Estimated by a model fitted to DFT

## alpha-quartz SiO2 (space group P3221), nearest-neighbor pair of an extra, interstitial Na atom and a Li interstitial
surrogate HSE06 results
binding energy, neutral complex from neutral partners: 3.48 eV

## hexagonal La2O3 (space group P-3m1), Y on La's site next to interstitial Mn
estimated HSE06 results
fixed-charge binding energy (q = +1): 0.32 eV